Estimates, from a fitted model

For each compound: ML-estimated fundamental band gap [eV]; ML-estimated thermal conductivity k [W m⁻¹ K⁻¹]; ML-estimated bulk modulus [GPa]
AlMgBa2Te5 = 1.67 0.63 30.7
SnAl2Ba6Se11 = 2.17 0.61 35.2
Er2O2Te = 2.10 4.07 90
ZrN0.95Cl0.05F = 3.24 5.2 145
Ba0.95Zn0.05CuTeF = 2.30 1.27 50
Pb0.71SSr0.29 = 1.59 0.98 52
ErGa3S6 = 2.82 1.29 53
Sr3FeN3O12 = 2.81 1.87 56
Cd0.5Zn2.5P2 = 1.16 2.28 71
TeC6O2F4 = 2.74 1.67 10.0
CsZn0.18W1.82O6 = 3.39 1.58 69
cubic NaF0.2I0.8 [Fm-3m, cubic] = 5.68 1.18 19.8
Be3LaP3 = 0.45 6.4 88
CuC0.99O0.99N0.99I0.01 = 3.99 1.89 16.6
Cd4Ho5RbS12 = 2.58 1.36 57
Eu2BrN [R-3m] = 1.35 2.29 50.0
GdH2BrO2 = 5.58 1.72 57
BiCoSeN = 0.41 2.88 79
monoclinic SnCdCs2Se4 [Pc, monoclinic] = 2.22 0.56 17.1
Pr2Ir0.8Ru1.2O7 = 0.26 2.96 165
K3PW3O13 = 3.37 1.35 58
orthorhombic La4S3O4 [Amm2, orthorhombic] = 2.74 3.09 87
Fe2AlNbO6 = 1.83 2.84 174
LaBiS0.85Te0.15SeO = 0.48 1.05 61
O3PPr = 5.07 2.76 103
CsY0.15La0.85GeS4 = 3.42 0.84 24.2
Cs3Sb0.1Bi1.9Cl9 = 3.08 0.298 13.7
In2La7NO16 = 3.83 1.62 117
C0.7I0.3F = 4.00 1.92 8.1
Cu0.4Ag0.6SbS2 = 1.49 0.61 38.6
YH3C3O6 = 5.51 1.95 41.0
BiK3Si2O7 = 3.88 1.24 51